Crystal & Space group & System & Method & Change in net magnetic moment per vacancy [μ_B] \\
\hline
TlIn2O3 & P-3m1 & Vac(O)^{×} & ML-r2SCAN+rVV10 & -0.002 \\
La2Pd4Ge3Bi & P-4m2 & Vac(Ge)^{×} & ML-DFT-r2SCAN & 0.001 \\
Ca6YO7 & R-3 & Vac(O)^{×} & ML-r2SCAN+rVV10 & 0.003 \\
KLiMnS2O6 & P21 & Vac(O)^{×} & ML-r2SCAN+U & -0.002 \\
SnZnMg(PO4)2 & P-1 & Vac(O)^{×} & ML-r2SCAN+U & 0.001 \\
BaPt2Pd & Pnma & Vac(Pt)^{×} & ML-DFT-r2SCAN & -0.001 \\
Y2Pd4In3 & Cmce & Vac(Y)^{×} & ML-DFT-r2SCAN & -0.001 \\
Ni3Ge2 & Pmma & neutral Ni vacancy & ML-DFT-r2SCAN & 0.000 \\
MgB2O4 & C222 & Vac(O)^{×} & ML-DFT-r2SCAN & -0.002 \\
RhGaSi2As4 & I-42m & Vac(Rh)^{×} & ML-DFT-r2SCAN & 0.001 \\
CsRbCuAs & Pmn21 & Vac(Cu)^{×} & ML-DFT-r2SCAN & 0.923 \\
CaZrRh & P4/nmm & neutral Ca vacancy & ML-DFT-PBEsol & 0.006 \\